Values estimated by a neural network (not first-principles results)

We ran ML-r2SCAN on TiPt2Al7 (space group P6_3) and found that its E_form is -0.69 eV per atom.

We ran ML-r2SCAN on Sr2Mn2GaPtN2 (space group Cmc2_1) and found that its E_form is -0.78 eV per atom.

We ran ML-r²SCANh on Si3Po2GeSbN3 (space group P4_2/nmc) and found that its E_form is -0.51 eV per atom.

When GaFe28Mo2Pt (space group Cm) is calculated with ML-r2SCAN, the E_form is 0.01 eV per atom.

We ran ML-r²SCAN+rVV10 on Hg3BeS4 (space group P4_2/mcm) and found that its E_form is -0.38 eV per atom.

We ran ML-r²SCAN+rVV10 on Hg3NbF6 (space group Fm-3m) and found that its E_form is -2.26 eV per atom.

When AlNOF4 (space group Cmcm) is calculated with ML-r²SCAN+rVV10, the E_form is -2.44 eV per atom.

When AgBiTe2O8 (space group C2/m) is calculated with ML-r²SCANh, the E_form is -0.86 eV per atom.